Estimates, from a fitted model

Columns: ML-estimated characteristic Debye temperature [K]; ML-estimated formation enthalpy per atom [eV/atom]; ML-estimated thermal expansion coefficient α [10⁻⁶/K]
Na10Si6Sb3: 270, -0.25, 26.6
Sc8Pt4B: 270, -0.99, 11.8
Sb0.95Bi0.05: 200, -0.04, 12.7
Nb1.79Pt0.21: 310, -0.20, 7.5
TaCrSi (Pnma): 450, -0.48, 8.6
Zr2SnN6 (Fm-3m): 630, -0.74, 6.3
Fe0.9Co0.1: 440, -0.02, 11.6
BiPtS: 200, -0.36, 11.6